At the ML model of the study of adsorption in HSE06+D4 (starting from r²SCAN+rVV10's structures) level, GePdSe4 (10-1) (space group #10) shows an E_ads(O) from HSE06+D4 of 1.98 eV.